Surrogate-model predictions

Q: What does surrogate r2SCAN+rVV10 give for ScAl3N4(010) [wurtzite (11-20)]/BiNbO4(010)?
A: The work of interfacial separation is 1.6 J/m2.

Q: What does surrogate r2SCAN+rVV10 give for Fm-3m Rh(100) on Cmcm CaAg(001)?
A: The work of interfacial separation is 3.29 J/m2.

Task: estimate the surrogate r2SCAN+rVV10 result for R-3m PtTe(0001) on P63mc ZnS(0001)A (remark: this method failed a lab check: work of separation).
Answer: work of interfacial separation 0.26 J/m2

Q: What does surrogate r2SCAN+rVV10 give for Al(111)/Si(100) (remark: this method failed a lab check: work of separation)?
A: The work of interfacial separation is 1.76 J/m2.